Machine-learning estimates, not calculations

[ML-predicted r²SCAN+rVV10] Pna21 BiInO3(100) on P3221 SiO2(10-11): work of separation (WoS) = 1.9 J/m^2
[ML-predicted r²SCAN+rVV10] P42/mnm RuO2(100) on F-43m BeTe(110) (remark: this method failed a lab check: work of separation): work of separation (WoS) = 1.6 J/m^2
[ML-predicted r²SCAN+rVV10] SrMg (110) (Pm-3m)/YNi2 (110) (Fd-3m): work of separation (WoS) = 2.2 J/m^2
[ML-predicted r²SCAN+rVV10] Ti2N (110) (P42/mnm)/Tc (10-10) (P63/mmc): work of separation (WoS) = 4.9 J/m^2
[ML-predicted r²SCAN+rVV10] CaSe (100) (Fm-3m)/La2O2Se (0001) (P-3m1): work of separation (WoS) = 0.6 J/m^2
[ML-predicted r²SCAN+rVV10] BaMoO3 (110) (Pm-3m)/ScNi2 (110) (Fd-3m): work of separation (WoS) = 2.2 J/m^2
[ML-predicted r²SCAN+rVV10] LaRu2 (110) (Fd-3m)/ZrRu (110) (Pm-3m): work of separation (WoS) = 3.7 J/m^2
[ML-predicted r²SCAN+rVV10] Ir (001)/GeO2 (100) (rutile structure) (remark: this method failed a lab check: a work of adhesion's change between two substrates): interfacial cleavage energy = 1.4 J/m^2